Calculated results with some random noise added

approximate HSE06 gives the C_S-Ta_Mo pair in bulk 2H-MoS2 a binding energy (positive if they attract) (C_S(0) + Ta_Mo(-1) → C_S–Ta_Mo(-1)) of -0.24 eV. approximate HSE06 gives substitutional Cl on the O sublattice beside an Al atom occupying a Zr site in monoclinic ZrO2 (remark: the host may rearrange around Al_Zr–Cl_O(+4); the host may rearrange around Al_Zr(+1); the host may rearrange around Cl_O(+3)) a binding energy at E_F = the host's own trapped hole's level of 2.08 eV.